All results below come from a machine-learned surrogate that estimates what the named method would give; none is a calculation or measurement. Some random noise has been added.

The short answer is that the estimated r2SCAN meta-GGA segregation energy (energy change on moving the dopant from inside the semiconductor to its most stable interface site) for Sn at a site normally held by Ge at the buried interface of Mo-covered Ge(111) (remark: an idealized interface) is -0.62 eV.
Based on estimated r2SCAN meta-GGA, the segregation energy (energy change on moving the dopant from inside the semiconductor to its most stable interface site) for a single Cr interstitial at the interface that Si(110) forms with LaSn₃ (relaxed from COD 5910073) (remark: an idealized interface) is estimated at about -2.24 eV.
The table lists the estimated r2SCAN meta-GGA interface segregation energy (referenced to the dopant inside the semiconductor, negative if the best interface site attracts it) for the W interstitial at the SiGe(100) face beneath a layer of amorphous ScTaO₄ (remark: an idealized interface; a learned potential made the glass) as 0.33 eV.
The energy of segregation (dopant at the optimal interface site minus dopant in the semiconductor) that estimated r2SCAN meta-GGA assigns to one Mo atom in an interstitial position at the Y₂In/Si(111) interface (remark: an idealized interface) is about -1.6 eV.
In this work, the bulk-to-interface transfer energy (dopant energy at the best interface site minus that in the semiconductor) for an interstitial W atom at an interface site in the Sr₅Ge₃/Si(110) stack (remark: an idealized interface) at the estimated r2SCAN meta-GGA level is about -2.0 eV.
